Machine-learning estimates, not calculations

MgAg(110) on SrHg(110) | estimated r2SCAN+rVV10 | work of separation W<sub>sep</sub> 1.48 J/m^2
HgPo(110) on Nb<sub>5</sub>Ge<sub>3</sub>(110) | estimated r2SCAN+rVV10 | work of separation W<sub>sep</sub> 2.55 J/m^2
Nb(110) bonded to TaN-ended TaN(11−21) (ε-TaN type) | estimated r2SCAN+rVV10 (remark: this method has passed no lab check, and failed one on pairs that react) | work of separation W<sub>sep</sub> 3.94 J/m^2
Im-3m Nb(110) on I4/m Ta4N5(001) | estimated r2SCAN+rVV10 | work of separation W<sub>sep</sub> 3.43 J/m^2
Cmcm ZrTe5(010) on P63/mmc Lu(10-11) | estimated r2SCAN+rVV10 | work of separation W<sub>sep</sub> 2.18 J/m^2
R-3m CsICl2(10-11) on F-43m ZnTe(110) | estimated r2SCAN+rVV10 | work of separation W<sub>sep</sub> 0.53 J/m^2
Y<sub>2</sub>BiO<sub>2</sub>(101) on VN(100) | estimated r2SCAN+rVV10 | work of separation W<sub>sep</sub> 0.99 J/m^2
W(110) bonded to Si-ended A15-structured V<sub>3</sub>Si(111) | estimated r2SCAN+rVV10 (remark: this method has passed no lab check, and failed one on pairs that react) | work of separation W<sub>sep</sub> 4.68 J/m^2
LuS(100) on BaZrO<sub>3</sub>(100) | estimated r2SCAN+rVV10 (remark: this method failed a lab check: work of separation) | work of separation W<sub>sep</sub> 1 J/m^2
RbTbS<sub>2</sub>(0001) on CaSe(100) | estimated r2SCAN+rVV10 | work of separation W<sub>sep</sub> 0.18 J/m^2
Ag<sub>2</sub>F(01-11) on Sc<sub>2</sub>S<sub>3</sub>(001) | estimated r2SCAN+rVV10 (remark: this method failed a lab check: work of separation) | work of separation W<sub>sep</sub> 1.22 J/m^2
Hf<sub>2</sub>S(0001) on CaMoO<sub>4</sub>(101) | estimated r2SCAN+rVV10 (remark: this method failed a lab check: work of separation) | work of separation W<sub>sep</sub> 2.28 J/m^2